Properties predicted by machine learning for materials that may not exist (not calculations).

compound  symmetry  functional  crystal density [g/cc]
monoclinic Y6BeSe5  C2/m  ML-rev-vdW-DF2  5.54
C8H6BrRhSe  P212121  ML-r²SCAN+rVV10  2.74